Predictions of a model fitted to DFT (not first-principles results):

Within ML-r2SCAN, MnPd12Pt3 in P4/mmm is found to have a formation energy of -0.11 eV per atom.
Within ML-r2SCAN, Zn2Y4Se in #12 is found to have a formation energy of -0.79 eV per atom.